Estimates for ideal, clean interfaces

- film of Sn(110) [I4_1/amd] on Ba2ZnO3(001) [C2/c]: ML-estimated r²SCAN+rVV10 (remark: this method failed a lab check: work of separation) ideal work of separation (W_sep) 0.9 J/m^2